1. Mn$_4$Sc$_4$Si$_7$ (space group I4/mmm), (100) face: ML-r2SCAN adsorption energy of H by r2SCAN -1.17 eV
2. B2O3 (space group C2/m), Sb on B's site: ML-PBE0 (remark: further charges may be stable) transition level above valence band (0/-1) 6.29 eV
3. ZrO$_2$ with a La$_3$Hf metal gate: ML-r2SCAN (remark: a learned potential made the glass) unrelaxed work of separation 3.84 J/m²
4. rhenium triiodide (space group P2$_1$/m), $\mathrm{Se_{I}}$: ML-r²SCAN+rVV10 with HSE06 band edges (remark: further charges may be stable) transition level above valence band (0/-1) 0.96 eV
5. In$_{0.125}$Al$_{0.8125}$Ga$_{0.0625}$N/AlGaN (Al content 37.5%), (0001) orientation, at the in-plane lattice constant of Al$_{0.625}$Ga$_{0.375}$N: ML-HSE06 + SOC (remark: this method failed a lab check) electron barrier from the first layer into the second -0.09 eV
6. lanthanum oxide (space group Ia$\bar{3}$), $\mathrm{Tb_{La}}$, at the chemical potential limit most favorable to the defect: ML-r²SCAN with HSE06 band edges (remark: further charges may be stable) formation energy with Fermi level in mid gap 0.19 eV
7. BiCoO3 (space group P63cm), Bi migration by the vacancy mechanism, charge: 3, path: the easiest: ML-r²SCAN on a learned potential's paths migration barrier 1.88 eV
8. CrMoO$_6$Ra$_2$ (space group Immm): ML-r²SCAN+U hole mass 2.10 m_e